formula & symmetry & functional & E$_{coh}$ with spin-orbit coupling [eV atom⁻¹] \\
\hline
Ba3Sn4 & Cmcm & ML-r²SCAN & 3.33 \\
tetragonal LiNbO$_{3}$ & P4/mbm, tetragonal & ML-r²SCAN & 6.02 \\
orthorhombic Ta$_{2}$PdAl$_{3}$ & Pmm2, orthorhombic & ML-r²SCAN & 5.48 \\
monoclinic Bi$_{5}$Sb$_{4}$PdPt$_{2}$Se$_{5}$ & C2/m, monoclinic & ML-r2SCAN+rVV10 & 3.21 \\
tetragonal TaMnZr$_{6}$ & P4/mmm, tetragonal & ML-r²SCAN & 5.49 \\
Ti5Ge4Cr & C2/m & ML-r²SCAN & 4.78 \\
Sc5Ti4Al4Cr9Ru6 & R-3 & ML-r²SCAN & 4.65 \\
In2Sn3S7 & P21/m & ML-r2SCAN+rVV10 & 3.56 \\